Surrogate-model predictions

surrogate r²SCAN+rVV10 run on monoclinic Ba2Bi2O5(100)/tetragonal cadmium germanium arsenide (100) stack finished: work of interfacial separation = 0.77 J/m2
surrogate r²SCAN+rVV10 run on cubic erbium antimonide (100)/orthorhombic Na3AgO2(110) stack (remark: this method failed a lab check: work of separation) finished: work of interfacial separation = 1.04 J/m2
surrogate r²SCAN+rVV10 run on Fm-3m Co2FeAl(111) on R-3m Sr2NBr(0001) (remark: this method failed a lab check: work of separation) finished: work of interfacial separation = 0.54 J/m2
surrogate r²SCAN+rVV10 run on cubic vanadium dihydride (110)/orthorhombic Sr2GeSe4(100) stack (remark: this method failed a lab check: work of separation) finished: work of interfacial separation = 0.79 J/m2
surrogate r²SCAN+rVV10 run on tetragonal NbGa3(101)/trigonal selenium(10-10) stack (remark: this method failed a lab check: work of separation) finished: work of interfacial separation = 1.93 J/m2
surrogate r²SCAN+rVV10 run on cubic scandium monosulfide (100)/tetragonal BaHfN2(001) stack (remark: this method failed a lab check: work of separation) finished: work of interfacial separation = 0.53 J/m2
surrogate r²SCAN+rVV10 run on tetragonal Gd2BiO2(001)/tetragonal barium hydride chloride (101) stack (remark: this method failed a lab check: work of separation) finished: work of interfacial separation = 1.02 J/m2
surrogate r²SCAN+rVV10 run on hexagonal NbAu2(10-10)/triclinic CaGe2O5(010) stack (remark: this method failed a lab check: work of separation) finished: work of interfacial separation = 2.36 J/m2